crystal  symmetry  system  functional  remark  result
Pt3Ta  Pmmn  -  ML-r²SCAN+rVV10  -  ΔH_f -0.8 eV atom⁻¹
CuCaN  P63/mmc  vacant calcium site  ML-r²SCAN with HSE06 band edges  further charges may be stable  (-1/0) charge transition level above the VBM 0.0 eV
Ag3In2YO5  P4/nmm  -  ML-DFT (PBEsol)  -  ΔH_f -1.4 eV atom⁻¹
Hf  P6/mmm  isolated Sc solute atom  ML-r2SCAN meta-GGA  -  solution energy relative to the elemental solute 0.0 eV
YBi3Mg10O16  P1  -  ML-HSE06 hybrid DFT  -  ε_inf 4.1
film of P213 PtAl (100) on P-4m2 AlGaAs2 (112) [zincblende (110)]  -  -  ML-r²SCAN+rVV10 with HSE06 band edges  this method failed a lab check  E_c − E_F at the interface 1.1 eV
amorphous Sr0.64Si0.3Ti0.06O1.36  -  -  ML-HSE06 hybrid DFT  a learned potential made the glass  predicted E_g including tail states 4.8 eV
SnCa3O  Pm-3m  strontium at the calcium position, at the defect's most favorable μ limit  ML-r²SCAN with HSE06 band edges  further charges may be stable  defect formation energy E^f for a mid-gap Fermi level 0.1 eV